{"formula": "amorphous Hf0.55Te0.45O1.31N0.46", "xc": "ML-r²SCAN+rVV10", "remark": "a learned potential made the glass", "formation energy [eV/atom]": -2.23}